| Crystal | Functional | Remark | Static dielectric constant |
|---|---|---|---|
| Zr0.64Te0.25Hf0.11O2 glass | ML-r2SCAN | a learned potential made the glass | 20.5 |
| Si0.73Na0.16B0.11O1.705 glass | ML-r2SCAN | a learned potential made the glass | 4.60 |